Predictions of a model fitted to DFT for real and hypothetical materials

When LaHo3Se4 (space group Pm-3m) is calculated with ML-r2SCAN+rVV10, the cohesive energy of the solid is 5.65 eV/atom.

We ran ML-DFT-r2SCAN on strontium osmium rhodium boride (SrOs3RhB4) (space group P-31m) and found that its cohesive energy of the solid is 6.59 eV/atom.